Estimates for ideal, clean interfaces

estimated r2SCAN+rVV10 predicts that Fm-3m Ir(100) on Pm-3m KMgH3(100) (remark: this method failed a lab check: work of separation) has a work of separation of 1.37 J/m².
estimated r2SCAN+rVV10 gives P-6m2 NbN(10-12) on Pm-3m BaZrO3(100) (remark: this method failed a lab check: work of separation) a work of separation of 2.48 J/m².
estimated r2SCAN+rVV10 gives rutile-type RuO2(100) on a tetragonal PaAs2(001) substrate a work of separation of 2.96 J/m².
estimated r2SCAN+rVV10 predicts that Ga(010) on LaInO3(100) (orthorhombic perovskite structure) (remark: this method failed a lab check: a work of adhesion's change between two substrates) has a work of separation of 1.47 J/m².
estimated r2SCAN+rVV10 predicts that body-centered cubic Li(110) on a hexagonal Pt2Si3(10-10) substrate has a work of separation of 2.15 J/m².
estimated r2SCAN+rVV10 gives tetragonal SnF4(001) on a tetragonal Cu2ZnSnSe4(100) substrate a work of separation of 0.38 J/m².
estimated r2SCAN+rVV10 predicts that a film of Ru(0001) on Ni2B(112) (CuAl2 structure) (remark: this method has passed no lab check, and failed one on pairs that react) has a work of separation of 4.72 J/m².
estimated r2SCAN+rVV10 predicts that trigonal MgBr2(0001) on a rhombohedral RbHoO2(10-11) substrate has a work of separation of 0.2 J/m².
estimated r2SCAN+rVV10 predicts that cubic HoTe(100) on a cubic AgSbF6(100) substrate (remark: this method failed a lab check: work of separation) has a work of separation of 2.29 J/m².
estimated r2SCAN+rVV10 gives P-3m1 PtSe2(0001) on I41/amd MoB(001) a work of separation of 1.36 J/m².
estimated r2SCAN+rVV10 gives hexagonal TiSe(10-10) on a H-phase Ti2AlN(0001) substrate a work of separation of 2.9 J/m².
estimated r2SCAN+rVV10 predicts that R-3m AgInO2(01-12) on F-43m YPtSb(100) has a work of separation of 1.62 J/m².
estimated r2SCAN+rVV10 predicts that tetragonal Zr2Si(001) on a cubic Mo3Si(100) substrate has a work of separation of 4.94 J/m².
estimated r2SCAN+rVV10 gives Cu(001) on Si3N4(10−10) (β-silicon nitride structure) (remark: this method failed its lab check) a work of separation of 1.96 J/m².
estimated r2SCAN+rVV10 predicts that cubic YB12(111) on an orthorhombic YAlO3(110) substrate (remark: this method failed a lab check: work of separation) has a work of separation of 1.52 J/m².
estimated r2SCAN+rVV10 gives Fm-3m TaN(100) on Cmcm Hf3AlN(010) a work of separation of 3.46 J/m².
estimated r2SCAN+rVV10 predicts that cubic Si(110) on a trigonal CaI2(0001) substrate has a work of separation of 0.2 J/m².
estimated r2SCAN+rVV10 gives Im-3m V(100) on Im-3m Nb(110) a work of separation of 4.05 J/m².
estimated r2SCAN+rVV10 gives cubic Laves phase LuIr2(111) on a monoclinic Al2Ge2O7(110) substrate (remark: this method failed a lab check: work of separation) a work of separation of 3.04 J/m².
estimated r2SCAN+rVV10 gives P63/mcm Ti5Si3(0001) on Fm-3m CoSi2(111) a work of separation of 3.5 J/m².
estimated r2SCAN+rVV10 gives cubic HfN(100) on a monoclinic Al2O3(100) substrate (remark: this method failed a lab check: work of separation) a work of separation of 0.77 J/m².
estimated r2SCAN+rVV10 predicts that Pm-3m LaPd3(100) on P21/m ZrSe3(001) (remark: this method failed a lab check: work of separation) has a work of separation of 1.62 J/m².
estimated r2SCAN+rVV10 predicts that hexagonal NiSb(10-11) on a hexagonal NiAs(10-10) substrate has a work of separation of 2 J/m².
estimated r2SCAN+rVV10 predicts that cubic HfRu(110) on a rhombohedral FeBO3(0001) substrate (remark: this method failed a lab check: work of separation) has a work of separation of 2.71 J/m².